Approximate values from a learned model for known or invented materials (not calculations)

When PuCuAl (P-62m, #189) is calculated with ML-r2SCAN, the bulk modulus B is 81 GPa.
We ran ML-r2SCAN on Cu3PdSb4 (P-43m, #215) and found that its bulk modulus B is 87 GPa.
We ran ML-r2SCAN on Zn2GaSbO6 (R3) and found that its bulk modulus B is 196 GPa.
We ran ML-r2SCAN+U on MgNiPdF6 (P42nm) and found that its bulk modulus B is 113 GPa.
When HoCu4In (F-43m, #216) is calculated with ML-r2SCAN, the bulk modulus B is 120 GPa.
When HfTaIr6 (Fm-3m) is calculated with ML-r2SCAN, the bulk modulus B is 318 GPa.
We ran ML-r2SCAN+rVV10 on W3S2 (Aem2) and found that its bulk modulus B is 102 GPa.
We ran ML-r2SCAN on Y3Si2Ge2Os2 (C2/m, #12) and found that its bulk modulus B is 121 GPa.